Output of a DFT surrogate.

When a Hg atom occupying a Te lattice site (Hg<sub>Te</sub>) in monoclinic BaCaYInTe<sub>4</sub> in P2/m, #10 (under the most favorable growth conditions for the defect) is calculated with ML-r2SCAN with HSE06 band edges (remark: further charges may be stable), the ΔE<sub>f</sub>(q = +1) with the Fermi energy at the VBM is 1.98 eV.
We ran ML-r2SCAN with HSE06 band edges on the point defect H_i in KZn2(BO3)Cl2 in R32, No. 155 (in the growth that favours it most) (remark: further charges may be stable) and found that its ΔE<sub>f</sub>(q = +1) with the Fermi energy at the VBM is -1.46 eV.
When a Si atom occupying an Al lattice site (Si<sub>Al</sub>) in tetragonal AgMg<sub>2</sub>AlSe<sub>4</sub> in I-42m, #121 (under the most favorable growth conditions for the defect) is calculated with ML-r2SCAN+rVV10 with HSE06 band edges (remark: further charges may be stable), the ΔE<sub>f</sub>(q = +1) with the Fermi energy at the VBM is -0.82 eV.
We ran ML-r2SCAN with HSE06 band edges on F on O's site in Ca2(WO4)(OH)2 in C2/c (in the growth that favours it most) (remark: further charges may be stable) and found that its ΔE<sub>f</sub>(q = +1) with the Fermi energy at the VBM is -2.25 eV.
When a N atom occupying an O lattice site (N<sub>O</sub>) in monoclinic BiAsO<sub>4</sub> in P2<sub>1</sub>/c, #14 (under the most favorable growth conditions for the defect) is calculated with ML-r2SCAN with HSE06 band edges (remark: further charges may be stable), the ΔE<sub>f</sub>(q = +1) with the Fermi energy at the VBM is 2.63 eV.
When Rh on Cl's site in NbOBr2Cl in C2 (in the growth that favours it most) is calculated with ML-r2SCAN with HSE06 band edges (remark: further charges may be stable), the ΔE<sub>f</sub>(q = +1) with the Fermi energy at the VBM is 0.85 eV.
We ran ML-r2SCAN with HSE06 band edges on an Ag atom occupying a Zn lattice site (Ag<sub>Zn</sub>) in cubic ordered Cd<sub>0.25</sub>Zn<sub>0.75</sub>S in P-43m, #215 (under the most favorable growth conditions for the defect) (remark: further charges may be stable) and found that its ΔE<sub>f</sub>(q = +1) with the Fermi energy at the VBM is 0.73 eV.
We ran ML-r2SCAN with HSE06 band edges on a Co atom occupying a Nb lattice site (Co<sub>Nb</sub>) in orthorhombic Cu<sub>3</sub>NbSe<sub>2</sub>S<sub>2</sub> in Cmm2, #35 (under the most favorable growth conditions for the defect) (remark: further charges may be stable) and found that its ΔE<sub>f</sub>(q = +1) with the Fermi energy at the VBM is 0.62 eV.
When an O atom occupying a N lattice site (O<sub>N</sub>) in tetragonal Ba<sub>2</sub>CaBN<sub>3</sub> in P4/mmm, #123 (under the most favorable growth conditions for the defect) is calculated with ML-r2SCAN with HSE06 band edges (remark: further charges may be stable), the ΔE<sub>f</sub>(q = +1) with the Fermi energy at the VBM is -1.12 eV.
We ran ML-r2SCAN+rVV10 with HSE06 band edges on a La atom occupying a Ba lattice site (La<sub>Ba</sub>) in cubic BaSe in Fm-3m, #225 (under the most favorable growth conditions for the defect) (remark: further charges may be stable) and found that its ΔE<sub>f</sub>(q = +1) with the Fermi energy at the VBM is -2.45 eV.
We ran ML-r2SCAN with HSE06 band edges on an As atom occupying a Sn lattice site (As<sub>Sn</sub>) in orthorhombic HfSnO<sub>4</sub> in Cmmm, #65 (under the most favorable growth conditions for the defect) (remark: further charges may be stable) and found that its ΔE<sub>f</sub>(q = +1) with the Fermi energy at the VBM is -2.22 eV.
When Co on Mg's site in MgHgSe2 in P-4m2 (in the growth that favours it most) is calculated with ML-r2SCAN+rVV10 with HSE06 band edges (remark: further charges may be stable), the ΔE<sub>f</sub>(q = +1) with the Fermi energy at the VBM is -0.03 eV.